formula, symmetry, system, theory, valence band maximum below the vacuum level [eV]
MoTeSe (0001), R3m, from the bulk band edges, ML-DFT-HSE06, 5.11